# Predictions of a model fitted to DFT for known or invented materials

## SrPd (P6_3/mmc, No. 194)
ML-r²SCAN+rVV10 results
θ_D: 203 K